NaLi2BP2O8 in #2, antisite lithium on the sodium sublattice / ML-r2SCAN with HSE06 band edges (remark: further charges may be stable) / acceptor ionization energy (0/-1) 6.7 eV
YScO3/LaAl0.25Sc0.75O3 on NaSbO3(001) / an ML model of a dielectric-dependent hybrid + SOC (remark: this method failed a lab check) / valence band discontinuity ΔEv (positive if higher in YScO3) -0.1 eV
La2YPt in #62 / ML-DFT-r2SCAN / plasma frequency 1.7 eV
CaAgP in P63/mmc, (10-12) surface / ML-DFT-r2SCAN / ionisation energy 3.4 eV